Surrogate-model predictions

tetragonal Nb$_5$Ge$_3$(110) deposited on pyrite-type PdAs$_2$(110) by estimated r2SCAN+rVV10 -> W$_{sep}$ 3.3 J m⁻²